Machine-learning estimates, not calculations

When bcc W(110) grown on RuAl(110) is calculated with estimated r2SCAN+rVV10, the work of separation per unit area is 5.2 J m⁻².

When Mo2B(001) grown on Ag2ZnSnS4(001) is calculated with estimated r2SCAN+rVV10 (remark: this method failed a lab check: work of separation), the work of separation per unit area is 2.7 J m⁻².

We ran estimated r2SCAN+rVV10 on cubic HfO2(111) grown on Cu2ZnSiS4(010) and found that its work of separation per unit area is 0.7 J m⁻².

When HoS(100) grown on TmMg(100) is calculated with estimated r2SCAN+rVV10, the work of separation per unit area is 1.9 J m⁻².

When TaC(100) grown on CaHI(001) is calculated with estimated r2SCAN+rVV10 (remark: this method failed a lab check: work of separation), the work of separation per unit area is 0.4 J m⁻².

We ran estimated r2SCAN+rVV10 on Pm-3m SrHg(100) on Fd-3m Ge(100) (remark: this method failed a lab check: work of separation) and found that its work of separation per unit area is 2.7 J m⁻².

When BaAg2(011) grown on NaO(10-10) is calculated with estimated r2SCAN+rVV10 (remark: this method failed a lab check: work of separation), the work of separation per unit area is 1.2 J m⁻².

When In(101) grown on Na(111) is calculated with estimated r2SCAN+rVV10, the work of separation per unit area is 1 J m⁻².

We ran estimated r2SCAN+rVV10 on Fm-3m Cs2SnCl6(110) on Fm-3m Na2Te(110) and found that its work of separation per unit area is 0.3 J m⁻².

We ran estimated r2SCAN+rVV10 on Mo3Ge(111) grown on Pd3P2S8(0001) (remark: this method failed a lab check: work of separation) and found that its work of separation per unit area is 2.5 J m⁻².

When AuSn(0001) grown on SrSn(010) is calculated with estimated r2SCAN+rVV10, the work of separation per unit area is 1.8 J m⁻².

We ran estimated r2SCAN+rVV10 on NbP(001) grown on In(101) and found that its work of separation per unit area is 2.8 J m⁻².

We ran estimated r2SCAN+rVV10 on BaZnF4(010) grown on CaZrO3(010) and found that its work of separation per unit area is 0.8 J m⁻².

When Ga(010) on NbO(110) (niobium monoxide structure) is calculated with estimated r2SCAN+rVV10 (remark: this method has passed no lab check, and failed one on pairs that react), the interface separation energy is 2.5 J m⁻².

We ran estimated r2SCAN+rVV10 on YSb(100) grown on CaO2(001) (remark: this method failed a lab check: work of separation) and found that its work of separation per unit area is 1.5 J m⁻².

We ran estimated r2SCAN+rVV10 on AgScSe2(10-10) grown on ZnO(10-10) and found that its work of separation per unit area is 0.8 J m⁻².

We ran estimated r2SCAN+rVV10 on NbB(010) grown on Cs2GeF6(111) (remark: this method failed a lab check: work of separation) and found that its work of separation per unit area is 0.5 J m⁻².

We ran estimated r2SCAN+rVV10 on Ni3Sn4(001) grown on TiTe2(0001) and found that its work of separation per unit area is 0.8 J m⁻².

We ran estimated r2SCAN+rVV10 on Cu(100) grown on BiOI(001) (remark: this method failed a lab check: work of separation) and found that its work of separation per unit area is 0.6 J m⁻².

We ran estimated r2SCAN+rVV10 on TaGe2(10-11) grown on Er(10-10) and found that its work of separation per unit area is 3.3 J m⁻².

We ran estimated r2SCAN+rVV10 on P63/mmc Zr2InN(0001) on R-3m Ba3P2O8(0001) (remark: this method failed a lab check: work of separation) and found that its work of separation per unit area is 0.4 J m⁻².

We ran estimated r2SCAN+rVV10 on fcc Co(110) grown on tetragonal MoO2(100) and found that its work of separation per unit area is 1.9 J m⁻².

We ran estimated r2SCAN+rVV10 on Fm-3m TiC(100) on R-3m KLaS2(0001) (remark: this method failed a lab check: work of separation) and found that its work of separation per unit area is 0.3 J m⁻².

We ran estimated r2SCAN+rVV10 on Nb3Si(100) grown on Ti(0001) and found that its work of separation per unit area is 4.4 J m⁻².

We ran estimated r2SCAN+rVV10 on Pnma ZrPtGe(001) on I4/mmm Ba2PbO4(110) (remark: this method failed a lab check: work of separation) and found that its work of separation per unit area is 2.5 J m⁻².

We ran estimated r2SCAN+rVV10 on I4/m Nb4N5(100) on I4/mmm TaNi2(001) and found that its work of separation per unit area is 3.2 J m⁻².

When ZrTe5(010) grown on Hf5Ge3(0001) is calculated with estimated r2SCAN+rVV10, the work of separation per unit area is 1.8 J m⁻².

When Co2AlSi2(11-20) grown on YbPd(110) is calculated with estimated r2SCAN+rVV10, the work of separation per unit area is 2.9 J m⁻².

When SnO2(100) grown on SrHfO3(001) is calculated with estimated r2SCAN+rVV10, the work of separation per unit area is 2.7 J m⁻².

We ran estimated r2SCAN+rVV10 on Y2C(10-14) grown on PtS(101) (remark: this method failed a lab check: work of separation) and found that its work of separation per unit area is 3.2 J m⁻².

We ran estimated r2SCAN+rVV10 on MnIr(112) grown on NbAs(103) and found that its work of separation per unit area is 3 J m⁻².

When hexagonal Co(0001) grown on PtIn2(111) is calculated with estimated r2SCAN+rVV10, the work of separation per unit area is 2.1 J m⁻².